Machine-learning estimates, not calculations

## hexagonal BeO(0001)B/orthorhombic PbO(100)
ML-predicted r2SCAN+rVV10 results
work of separation: 0.9 J/m²

## Heusler Co2MnGe(110)/L12 CuAu3(111)
ML-predicted r2SCAN+rVV10 results
work of separation: 2.8 J/m²

## cubic YNiBi(110)/orthorhombic Ag2GeO3(011)
ML-predicted r2SCAN+rVV10 results
work of separation: 2.4 J/m²

## NiAl(110) on an Al-terminated aluminium diboride-structured AlB2(0001) substrate
ML-predicted r2SCAN+rVV10 results
remark: this method has passed no lab check, and failed one on pairs that react
work of separation: 2.9 J/m²